Estimates, from a fitted model

The ML-estimated band-gap energy of EuBiMo2O9 is generally given as 2.44 eV.
The ML-estimated band-gap energy of InAgGe3Se8 is generally given as 1.69 eV.
The ML-estimated band-gap energy of Cu2.78Ag0.22SbSe4 is generally given as 0.13 eV.
The ML-estimated band-gap energy of Cs2SnBr5.7I0.3 is generally given as 3.52 eV.